Estimated by a model fitted to DFT

- Pnma PdSi (101) covered by Fd-3m PrMg₂ (100): ML-predicted r2SCAN+rVV10 W_sep 2.74 J/m²
- Fm-3m Ac (100) covered by I4/mcm Ni₂B (101): ML-predicted r2SCAN+rVV10 W_sep 3.42 J/m²
- P-3m1 MgBe₂N₂ (0001) covered by R-3m Ti₅Al₂C₃ (0001): ML-predicted r2SCAN+rVV10 (remark: this method failed a lab check: work of separation) W_sep 3.34 J/m²
- P4/mmm MnPt(101) on P-6m2 WN(10-10): ML-predicted r2SCAN+rVV10 W_sep 2.3 J/m²
- Pm-3m LaB₆ (111) covered by R-3m Sb (0001): ML-predicted r2SCAN+rVV10 W_sep 0.62 J/m²
- Fm-3m PbSe (111) covered by Fddd TiGe₂ (010): ML-predicted r2SCAN+rVV10 (remark: this method failed a lab check: work of separation) W_sep 0.71 J/m²
- Ibam SiS₂ (110) covered by I4/mmm ZrAl₃ (001): ML-predicted r2SCAN+rVV10 (remark: this method failed a lab check: work of separation) W_sep 0.6 J/m²
- Pm-3m RuAl(100) on P-62m Pd2Ge(10-10): ML-predicted r2SCAN+rVV10 W_sep 4.32 J/m²
- Fd-3m ScNi₂ (110) covered by P6₂22 NbGe₂ (10-10): ML-predicted r2SCAN+rVV10 W_sep 4.15 J/m²
- P6₃/mmc Co (10-10) covered by Pm-3m Pd₃Sn (110): ML-predicted r2SCAN+rVV10 W_sep 3.54 J/m²
- I41md TaAs(103) on P2/c ZnWO4(010): ML-predicted r2SCAN+rVV10 (remark: this method failed a lab check: work of separation) W_sep 0.56 J/m²
- P6/mmm YSi₂ (11-20) covered by Cmcm CrB (010): ML-predicted r2SCAN+rVV10 W_sep 3.38 J/m²
- Fm-3m Ir₂P (100) covered by Pm-3m TiTc (100): ML-predicted r2SCAN+rVV10 W_sep 5.4 J/m²
- Cmcm HfSi₂ (010) covered by Pnma Cr₃C (011): ML-predicted r2SCAN+rVV10 W_sep 4.27 J/m²
- P6₃/mmc MnSb (10-10) covered by P4/mbm Hf₃Si₂ (110): ML-predicted r2SCAN+rVV10 W_sep 2.86 J/m²
- F-43m ZrCoBi (110) covered by I-43m Pd₁₆S₇ (110): ML-predicted r2SCAN+rVV10 (remark: this method failed a lab check: work of separation) W_sep 2.83 J/m²
- P42/nmc HgI2(001) on 4H SiC(0001)A: ML-predicted r2SCAN+rVV10 W_sep 1.08 J/m²
- P6₃/mmc AuSn (10-11) covered by Cmcm SrSn (010): ML-predicted r2SCAN+rVV10 W_sep 1.42 J/m²
- Cmc2₁ Mg₂PN₃ (100) covered by I4/mmm In (110): ML-predicted r2SCAN+rVV10 (remark: this method failed a lab check: work of separation) W_sep 0.72 J/m²
- Pnma IrSi (011) covered by Cmcm Pd₃S (001): ML-predicted r2SCAN+rVV10 W_sep 2.6 J/m²
- P-31m CdAs₂O₆ (10-10) covered by P4₂/mnm SnO₂ (100): ML-predicted r2SCAN+rVV10 W_sep 0.67 J/m²
- I4/mmm VNi3(101) on Cmcm YGe(111): ML-predicted r2SCAN+rVV10 W_sep 3.38 J/m²
- I4/mmm La2BiO2(103) on Fm-3m YH2(111): ML-predicted r2SCAN+rVV10 W_sep 1.06 J/m²
- TiSi₂ (010) (C54 structure)/Bi (0001) interface: ML-predicted r2SCAN+rVV10 (remark: this method has passed no lab check, and failed one on pairs that react) W_sep 0.93 J/m²